{"compound": "MnGa₂Si₃", "space_group": "Pmm2, #25", "method": "ML-r2SCAN", "reflectance (633 nm) [%]": 50.1}